- Cu5RhZr6 in Cmmm: ML-r2SCAN meta-GGA highest plasma frequency 3.52 eV
- La2Si3Te4Zn in P-4m2: ML-r2SCAN meta-GGA highest plasma frequency 4.01 eV